| Crystal | Symmetry | Method | DOS at the Fermi level [per eV per atom] |
|---|---|---|---|
| ScRuCu2 | P4/mmm, #123 | ML-r2SCAN | 0.571 |